orthorhombic Cu2AsTiO4 (Pbcm) by ML-HSE -> estimated band gap 0.1 eV
amorphous Si37Sb19S44 by an ML model of a learned potential -> density 2.7 g/cm³
cubic TiFe2 (Fd-3m), (210) surface plane by ML-r²SCAN -> work function 4.0 eV
Sr0.5Pb0.5Hf0.25Ge0.75O3/YAl0.75In0.25O3 heterojunction, pseudomorphic on Sr0.5Pb0.5Hf0.25Ge0.75O3(001) by an ML model of a dielectric-dependent hybrid + SOC (remark: this method failed a lab check) -> electron barrier from the first layer into the second 2.5 eV
Hg0.625Mg0.375S/In0.4375Al0.1875Ga0.375As heterojunction, pseudomorphic on In0.525Ga0.475P(001) by ML-HSE06 + SOC (remark: this method failed a lab check) -> electron barrier from the first layer into the second 0.6 eV
MoB–GaAs(110) interface by ML-r2SCAN with HSE06 band edges (remark: this method failed a lab check) -> electron barrier 0.5 eV
trigonal Na3Li9Gd4P8 (P-3m1) by ML-r2SCAN, quasi-harmonic to first order -> mean linear thermal expansion at 300 K by r2SCAN 19 10⁻⁶/K
rhombohedral Ta3HgBiAs3 (R-3) by ML-r2SCAN+rVV10 -> formation energy -0.2 eV per atom
cubic Na3VSe4 (P-43m), Se_V center, growth conditions giving the lowest defect formation energy by ML-r2SCAN with HSE06 band edges (remark: further charges may be stable) -> formation energy with Fermi level in mid gap 1.6 eV
C7H7Cl2CuN7 (P-1) by ML-HSE -> estimated band gap 3.2 eV
Sc3Ir4Zn (Im-3m), (110) surface by ML-r²SCAN -> work function 4.3 eV
trigonal Mn3Ru6Sn2Mg (P-3m1), (0001) surface plane by an ML model of the study of adsorption in HSE06 (starting from r2SCAN+rVV10's structures) -> adsorption energy of S by HSE06 -2.5 eV